Machine-learning estimates, not calculations

compound & method & remark & ideal work of separation [J/m²] \\
\hline
CuAl(001) (C2/m)/TlCl(100) (Pm-3m) interface & surrogate r2SCAN+rVV10 & this method failed a lab check: work of separation & 0.73 \\
Sr3BiN(110) (Pm-3m)/CaTiO3(100) (Pnma) interface & surrogate r2SCAN+rVV10 & - & 0.94 \\